Learned estimates of DFT results for real and hypothetical materials (not simulated directly):

1. TlMgCl3 (P63/mmc), (10-10) surface: ML-r2SCAN+rVV10 E_vac − E_VBM 7.0 eV
2. RbNbO3 (R-3), (0001) surface: ML-r2SCAN+rVV10 E_vac − E_VBM 3.8 eV
3. CuZn₂AlS₄ (copper zinc aluminum sulfide) (I4̄2m), (211) surface plane: ML-r²SCAN E_vac − E_VBM 5.4 eV
4. Li4PbCrO6 (C2), (100) surface: ML-r²SCAN E_vac − E_VBM 4.9 eV